Estimated by a model fitted to DFT

compound; symmetry; system; theory; migration barrier [eV]
AlAs; #216; As-vacancy-assisted migration of As-site P, zinc-blende, charge state -1; ML-r2SCAN; 2.59
ZnTe; #216; interstitial N (Nᵢ) diffusion, zinc-blende, charge state -2; ML-r2SCAN; 1.08
ZnS; #216; interstitial Al (Alᵢ) diffusion, zinc-blende, charge state +3; ML-predicted r2SCAN; 1.55
BAs; #216; interstitial N (Nᵢ) diffusion, zinc-blende, charge state 0; ML-predicted HSE06; 1.57
GaP; #216; interstitial W (Wᵢ) diffusion, zinc-blende, charge state +6; ML-HSE06; 2.66
SiC; #186; interstitial vanadium diffusion, 4H, charge state +2; ML-predicted r2SCAN; 3.14
ZrO2; P21/c; Te migration by the interstitial mechanism, monoclinic, charge +2; ML-HSE06; 2.33
GeO₂; #136; interstitial Co (Coᵢ) diffusion, rutile, charge state +1; ML-predicted r2SCAN; 0.49
LaAlO₃; #167; interstitial Cl (Clᵢ) diffusion, rhombohedral, charge state +3; surrogate r2SCAN; 1.97
AlN; P63mc; Hf migration by the interstitial mechanism, wurtzite, charge +4; ML-estimated r2SCAN; 2
InGaAs₂; #115; interstitial Nb (Nbᵢ) diffusion, ordered zinc-blende, charge state +1; estimated HSE06; 0.95
GaAs; #216; As-vacancy-assisted migration of As-site F, zinc-blende, charge state -1; ML-predicted r2SCAN; 2.67